These calculated values have been blurred a little, so none is exact.

For phosphorus in rhodium at 800 K, the segregation energy at the most favorable site expected from approximate r2SCAN is -2.2 eV.
The approximate HSE06 value of the band offset shift (Al0.5Ga0.5As − GaAs) for substitutional Bi on the As site at the Al0.5Ga0.5As/GaAs(001) interface (at a coverage of 1.56 × 10¹⁴ atoms cm⁻²) is 0.0 eV.
Approximate r2SCAN puts the ε(0/−) − Ev for the Al_Si–Zr_Si complex in low quartz (SiO2) at about 0.68 eV.
The approximate HSE06 with spin–orbit coupling data give the valence band discontinuity ΔEv (positive if higher in Hg0.25Mg0.75S0.4375Se0.5625) for the Hg0.25Mg0.75S0.4375Se0.5625–Hg0.3125Cd0.6875S0.875Te0.125 heterointerface grown on InP(001) as about -0.8 eV.
For Li on Zn's site next to a vacancy of Zn in wurtzite ZnO (P63mc), approximate HSE06 gives the ε(−/2−) − Ev as 1.36 eV.
The complex binding energy (EF = Ev + Eg/2, positive means attraction) that approximate HSE06 assigns to the As_N–P_N complex in wurtzite GaN (No. 186) is about -0.1 eV.
We consider diffusion of Al-site Ge via Al vacancies in wurtzite AlN (q=-2), for which the approximate HSE06 highest saddle-point energy for solute jumps is about 3.11 eV.
For P63mc BeO(10-10) on P63/mmc SrAgP(10-10), the approximate r2SCAN+rVV10 with HSE06 band edges conduction band discontinuity ΔEc (positive if higher in BeO) is 3.24 eV.
Density functional theory with approximate r2SCAN+rVV10 with HSE06 band edges puts the valence band discontinuity ΔEv (positive if higher in InGaZnO4) for the rhombohedral InGaZnO4(11-20)/trigonal SiO2(10-10) interface at 0.68 eV.
For a system consisting of the tetragonal HfO2(100)/orthorhombic MoO3(100) interface, the approximate r2SCAN+rVV10 with HSE06 band edges conduction band discontinuity ΔEc (positive if higher in HfO2) is about 4.6 eV.
System: interstitial In (In_i) diffusion in ordered ferroelectric Hf0.5Zr0.5O2 (q=+3) (remark: r2SCAN's barrier changed by +0.40 eV from the smaller supercell to the larger, so it may not be converged in the cell's size); functional: approximate r2SCAN; migration energy barrier along the [1 0 0] direction: about 2.41 eV.
Note on As replacing Si in atomic layer 2 of the interface between amorphous Ti0.50(Si,Ge)0.50 and Si0.5Ge0.5 (site 3, coordinated to 2 Ge and 2 Si, wide sample 6): E_seg relative to the bulk with approximate r2SCAN (VASP, relaxed) is about -0.58 eV.
The approximate r2SCAN+rVV10 with HSE06 band edges ΦBn for P-3m1 Ta2C(0001) on Pnma BaSi2O5(100) (remark: this method failed a lab check: a barrier's change between two metals on one substrate) is 4.65 eV.
System: the Be_Ga–Be_Ga complex in wurtzite GaN; functional: approximate r2SCAN; lowest calculated energy vs. the NN pair (charge -2, separation 4.5 Å): -0.21 eV.
Approximate HSE06 with spin–orbit coupling ΔΦBn for Sb for Si in plane 2 (site 2, with 1 Ti and 4 Si as neighbours) at a contact of amorphous Ti0.50Si0.50 on Si, sample 26: about -0.09 eV.
What does approximate HSE06 give for the segregation energy from bulk GaAs of substitutional S on the As site at the Al0.5Ga0.5As/GaAs(001) interface (at a coverage of 1.56 × 10¹⁴ atoms cm⁻²)? about -0.2 eV.
The approximate r2SCAN prediction for the dopant energy when replacing arsenic in the seventh atomic layer on the In0.5Ga0.5As side, referenced to the principal interface site of substitutional S on the As site at the In0.5Al0.5As/In0.5Ga0.5As(001) interface (at a coverage of 1.44 × 10¹⁴ atoms cm⁻²) is 0.0 eV.
Q: What is the approximate HSE06 with spin–orbit coupling conduction band discontinuity ΔEc (positive if higher in In0.25Al0.375Ga0.375As0.0625Sb0.9375) for the AlxGa1−xSb (x = 0.4375)–In0.25Al0.375Ga0.375As0.0625Sb0.9375 heterointerface grown on InAs0.5625Sb0.4375(001)? A: about -0.05 eV.
